Q: What does ML-r2SCAN give for Co in hcp Co at 400 K?
A: The free energy of segregation to grain boundaries is -0.11 eV.

Q: What does ML-r2SCAN give for iridium containing dissolved hydrogen at 750 kelvin?
A: The free energy of segregation to grain boundaries is -0.55 eV.

Q: What does ML-r2SCAN give for tantalum containing dissolved nickel at 550 kelvin?
A: The free energy of segregation to grain boundaries is -1.31 eV.

Q: What does ML-r2SCAN give for copper containing dissolved gallium at 700 kelvin?
A: The free energy of segregation to grain boundaries is -0.22 eV.

Task: estimate the ML-r2SCAN result for lithium in hexagonal close-packed cobalt at 450 K.
Answer: free energy of segregation to grain boundaries -0.22 eV

Q: What does ML-r2SCAN give for aluminum containing dissolved tellurium at 550 kelvin?
A: The free energy of segregation to grain boundaries is -1.09 eV.

Q: What does ML-r2SCAN give for aluminum containing dissolved chlorine at 450 kelvin?
A: The free energy of segregation to grain boundaries is -1.41 eV.

Q: What does ML-r2SCAN give for aluminum containing dissolved niobium at 800 kelvin?
A: The free energy of segregation to grain boundaries is -0.36 eV.